Values estimated by a neural network for known or invented materials (not simulated directly)

compound	symmetry	theory	effective mass of holes [m0]
Tl2BaCl4	Cmmm	ML-r²SCAN+rVV10	0.90
NaV2PaO8	I-4m2	ML-r2SCAN meta-GGA	3.5
KSnSeS2	P-1	ML-r²SCAN+rVV10	1.65
CaCl2O2	P-3m1	ML-r²SCAN+rVV10	2.43
CsIn2Br3	P63/mcm	ML-r²SCAN+rVV10	1.15
calcium tellurite (CaTeO3)	P2_1/c	ML-r2SCAN meta-GGA	4.2
Ca4TmSc3Ag2S11	P2/m	ML-r2SCAN meta-GGA	0.78
C10H16MoSb6	P-1	ML-r²SCAN+rVV10	2.62